Neural-network predictions for real and hypothetical materials:

ML-r²SCAN run on monoclinic KSrVSe4 [P2_1/m] finished: r2SCAN gap without the coupling = 1.3 eV
ML-r²SCAN run on orthorhombic ordered K0.5Rb1.5Te [Pmc2_1] finished: r2SCAN gap without the coupling = 2.4 eV
ML-r²SCAN run on orthorhombic B5As3S3 [Pna2_1] finished: r2SCAN gap without the coupling = 1.6 eV
ML-r²SCAN run on monoclinic Li2Ag2HgCl6 [C2/m] finished: r2SCAN gap without the coupling = 2.1 eV